cubic Ir(111) on top of tetragonal Pb2ZrTiO6(110) [perovskite (100)] was studied in ML-r2SCAN+rVV10 (remark: this method failed a lab check), where its W_sep equals 1.75 J m-2.
Within ML-r2SCAN+rVV10, Cd2MgTe3 (Imm2) is found to have a predicted energy band gap of 1.73 eV.